compound & space group & method & estimated band gap [eV] \\
\hline
C14H14N2Ca6Sn & C2 & ML-hybrid DFT (HSE06) & 2.98 \\